ML-r2SCAN+U+rVV10 predicts that Bi₂ZnF₈ (space group C2/m) has an average electron effective mass of 1.14 mₑ.
ML-r2SCAN+rVV10 predicts that Rb₂ScInSe₄ (space group I-4) has an average electron effective mass of 0.63 mₑ.
ML-HSE06 with spin-orbit coupling where it matters, over all directions predicts that Cu2HfO5 (space group C2/m) has an average electron effective mass of 1.82 mₑ.
ML-r2SCAN+rVV10 gives Tl₂CeSe₃ (space group P2₁/m) an average electron effective mass of 29 mₑ.
ML-r2SCAN+U+rVV10 gives RbK₂PuBr₆ (space group P-1) an average electron effective mass of 36 mₑ.
ML-r2SCAN meta-GGA gives Na3AgMgTeO6 (space group C2) an average electron effective mass of 0.42 mₑ.
ML-r2SCAN+rVV10, without spin-orbit coupling, over all directions gives Ag2GeMn2I8 (space group Pnn2) an average electron effective mass of 1.02 mₑ.
ML-r2SCAN meta-GGA predicts that Mg₂OCl₂F₄ (space group I4/mmm) has an average electron effective mass of 0.93 mₑ.
ML-r2SCAN+rVV10 gives Ba7SrSb2As2I4 (space group P3) an average electron effective mass of 0.51 mₑ.
ML-r2SCAN+rVV10 predicts that Li₃Ga₃Te₄Sb₂ (space group Cc) has an average electron effective mass of 0.32 mₑ.
ML-r2SCAN+U predicts that CsMnYBr₆ (space group P1) has an average electron effective mass of 5.7 mₑ.
ML-r2SCAN+rVV10 gives Rb₃Ac₂NpS₆ (space group C2/m) an average electron effective mass of 0.69 mₑ.
ML-r2SCAN+U predicts that Na₅CoO₄ (space group Pmn2₁) has an average electron effective mass of 32 mₑ.
ML-r2SCAN+rVV10 gives Ge₄MoSe₆ (space group Cc) an average electron effective mass of 1.28 mₑ.
ML-r2SCAN+rVV10 predicts that Fr2CuMoS4 (space group Fddd) has an average electron effective mass of 5.0 mₑ.
ML-r2SCAN+rVV10 gives CsNaIn₂I₄ (space group P2/m) an average electron effective mass of 0.44 mₑ.
ML-r2SCAN meta-GGA gives CaLa₂GeO₆ (space group P2₁/c) an average electron effective mass of 2.11 mₑ.
ML-r2SCAN+rVV10 predicts that C12H11NO3S2 (space group P-1) has an average electron effective mass of 6.0 mₑ.
ML-r2SCAN meta-GGA predicts that Er₃ScIn₄B₈O₂₄ (space group R-3) has an average electron effective mass of 0.58 mₑ.
ML-r2SCAN meta-GGA gives Na2BeO2 (space group P21/c) an average electron effective mass of 0.48 mₑ.
ML-r2SCAN+rVV10 gives K₄NaInS₄ (space group P-3) an average electron effective mass of 0.39 mₑ.
ML-r2SCAN meta-GGA predicts that Hf₈Zr₁₂O₃₇S (space group P1) has an average electron effective mass of 7.0 mₑ.
ML-r2SCAN meta-GGA predicts that LaCaH₅ (space group Cmcm) has an average electron effective mass of 0.66 mₑ.
ML-r2SCAN meta-GGA gives ZnF₂ (zinc difluoride) (space group Fm-3m) an average electron effective mass of 0.42 mₑ.
ML-r2SCAN meta-GGA gives Mg9BeGaSiBN10 (space group I-4) an average electron effective mass of 0.33 mₑ.
ML-r2SCAN+rVV10 predicts that CaYInCl₆ (space group P-31c) has an average electron effective mass of 1.72 mₑ.
ML-r2SCAN meta-GGA gives LaBO3 (space group Ama2) an average electron effective mass of 1.99 mₑ.
ML-r2SCAN+rVV10 gives CsK₇P₂S (space group R32) an average electron effective mass of 0.272 mₑ.
ML-r2SCAN meta-GGA predicts that Be6Mo3W2N11 (space group P-6) has an average electron effective mass of 1.07 mₑ.
ML-r2SCAN+U gives Ti3SnO8 (space group Pmm2) an average electron effective mass of 1.43 mₑ.
ML-r2SCAN+rVV10 gives Br10H14N2O8P2Ca2 (space group P21/c) an average electron effective mass of 0.52 mₑ.
ML-r2SCAN+rVV10 predicts that C₁₈H₁₀F₆ (space group P-1) has an average electron effective mass of 4.5 mₑ.